ZrB2 on β-Ga2O3(-201) by ML-r2SCAN -> interfacial energy -1.47 J/m²
GdSi₂ on a ZnO(0001) substrate by ML-r2SCAN -> interfacial energy -3.61 J/m²
RhPb on an AlGaAs₂(110) substrate by ML-r2SCAN -> interfacial energy 0.53 J/m²
LaIr₅ on an O-terminated diamond(100) substrate by ML-r2SCAN -> interfacial energy -2.41 J/m²
YNi on BeTe(001) by ML-r2SCAN -> interfacial energy -0.75 J/m²
Yb₃Ge₅ on a ZnO(0001̄) substrate by ML-r2SCAN -> interfacial energy -2.47 J/m²
GdB2 on InAlP2(001) by ML-r2SCAN -> interfacial energy -0.23 J/m²
ScPt on a β-Ga₂O₃(010) substrate by ML-r2SCAN -> interfacial energy -1.82 J/m²
ErZn₁₂ on a BAs(001) substrate by ML-r2SCAN -> interfacial energy 0.75 J/m²
NbC on a Ga₂AsSb(110) substrate by ML-r2SCAN -> interfacial energy 0.89 J/m²
PtAl₂ on a CdSe(101̄0) substrate by ML-r2SCAN -> interfacial energy 0.65 J/m²
LaIr5 on InAs(110) by ML-r2SCAN -> interfacial energy -0.42 J/m²
CrB₂ on an O-terminated diamond(100) substrate by ML-r2SCAN -> interfacial energy -1.69 J/m²
ZrN on a GaSb(110) substrate by ML-r2SCAN -> interfacial energy 1.42 J/m²
MgIn on a ZnS(001) substrate by ML-r2SCAN -> interfacial energy -0.46 J/m²
RhO₂ on an In₂AsP(001) substrate by ML-r2SCAN -> interfacial energy -2.69 J/m²
LaGe on a ZnS(001) substrate by ML-r2SCAN -> interfacial energy -1.33 J/m²
Y₂C on an AlGaSb₂(110) substrate by ML-r2SCAN -> interfacial energy -0.69 J/m²
NiAs₂ on an AlN(0001) substrate by ML-r2SCAN -> interfacial energy 2.18 J/m²
ZrCr2 on Si(111), with segregated Mg by ML-r2SCAN -> interfacial energy -0.22 J/m²
Ni on AlGaAs2(001) by ML-r2SCAN -> interfacial energy 0.88 J/m²
RhIn on α-Ga2O3(0001) by ML-r2SCAN -> interfacial energy 1.34 J/m²
Er3Si5 on CdS(10-10) by ML-r2SCAN -> interfacial energy -0.98 J/m²
Zr₂Ni on a diamond(100) substrate by ML-r2SCAN -> interfacial energy 2.74 J/m²
ErSi on a CdS(101̄0) substrate by ML-r2SCAN -> interfacial energy -1.25 J/m²
Mn₅Si₃ on a 3C-SiC(100) substrate by ML-r2SCAN -> interfacial energy 3.18 J/m²
YPd3 on CdZnTe2(001) by ML-r2SCAN -> interfacial energy 0.21 J/m²
Tb on a 3C-SiC(110) substrate by ML-r2SCAN -> interfacial energy 0.83 J/m²
VNi₃ on a ZnS(001) substrate by ML-r2SCAN -> interfacial energy 1.22 J/m²
HfSi₂ on an AlP(110) substrate by ML-r2SCAN -> interfacial energy 0.87 J/m²
V₂H on an InGaAs₂(110) substrate by ML-r2SCAN -> interfacial energy 0.85 J/m²
YZn on an InGaP₂(110) substrate by ML-r2SCAN -> interfacial energy -1.56 J/m²